{"compound": "Na2Mn2CrSe6", "space_group": "C2/m", "method": "ML-HSE06", "estimated energy gap [eV]": 0.0}